Learned estimates of DFT results for known or invented materials:

Within ML-r2SCAN, calcium yttrium zirconium oxide (CaY₂ZrO₆) (R3) is found to have an electron mass (along c) of 2.1 m_e.
Within ML-r2SCAN, rubidium sodium silver phosphide (RbNa₂Ag₃P₂) (I4̄m2) is found to have an electron mass (along c) of 0.8 m_e.
Within ML-r²SCAN+rVV10, Sr₃Sc₂O₅Br₂ (Imm2) is found to have an electron mass (along c) of 1.0 m_e.
Within ML-r2SCAN, AgCuZrS3 (Cmcm) is found to have an electron mass (along c) of 3 m_e.
Within ML-r²SCAN+rVV10, cesium antimony chloride (Cs₃Sb₂Cl₉) (P3̄m1) is found to have an electron mass (along c) of 0.7 m_e.
CsPt2Cl5 (Pnma) was studied in ML-r²SCAN+rVV10, where its electron mass (along c) equals 4 m_e.
Within ML-r2SCAN, Mg2SnTe5Pb3Se2 (P-1) is found to have an electron mass (along c) of 0.4 m_e.
lithium dihydrogen phosphate (LiH₂PO₄) (Fdd2) was studied in ML-r2SCAN, where its electron mass (along c) equals 0.5 m_e.